Machine-learning estimates, not calculations

Within ML-estimated r2SCAN+rVV10, WSi2(001) [I4/mmm] grown on BeF2(10-11) [P3121] (remark: this method failed a lab check: work of separation) is found to have a work of separation of 1.01 J/m².

Within ML-estimated r2SCAN+rVV10, SrPd2(100) [Fd-3m] grown on SrWO4(001) [I41/a] (remark: this method failed a lab check: work of separation) is found to have a work of separation of 1.03 J/m².

Within ML-estimated r2SCAN+rVV10, Cs2PbCl6(100) [Fm-3m] grown on HfO2(001) [P42/nmc] is found to have a work of separation of 0.25 J/m².

Within ML-estimated r2SCAN+rVV10, Zr(10-10) [P63/mmc] grown on WC(10-11) [P-6m2] is found to have a work of separation of 4.64 J/m².